Learned estimates of DFT results for known or invented materials (not first-principles results):

Compound, Symmetry, Case, Functional, Phonon frequency at which cumulative κ_lat reaches 90% of the total [1/cm]
Be27TeS26, F-43m, at 300 K, ML-r2SCAN+rVV10, 224
Ca2AgBiO6 (calcium silver bismuth oxide), P2_1/c, at 300 K, ML-r2SCAN meta-GGA, 159